Estimated by a model fitted to DFT

Task: estimate the ML-HSE06 result for rhenium substituting for hafnium paired with scandium replacing a hafnium atom in monoclinic HfO2.
Answer: charge-conserving binding energy for Re_Hf(0) + Sc_Hf(-1) → Re_Hf–Sc_Hf(-1) 0.05 eV